Machine-learning estimates, not calculations

Compound & Symmetry & Case & Method & Remark & Result \\
\hline
quartz (SiO$_{2}$) & P3$_{2}$21 & yttrium incorporated on the silicon sublattice complexed with arsenic incorporated on the oxygen sublattice & ML-estimated HSE & shallow levels aren't counted & (2-/-) charge transition level above the VBM 5.61 eV \\
zinc-blende ZnS & F$\bar{4}$3m & strontium incorporated on the zinc sublattice complexed with carbon incorporated on the sulfur sublattice & ML-predicted HSE & - & E$_{bind}$ for C$_{S}$ (q = -2) + Sr$_{Zn}$ (q = 0) -> (C$_{S}$–Sr$_{Zn}$) (q = -2) (energy cost of separating the pair) 0.32 eV \\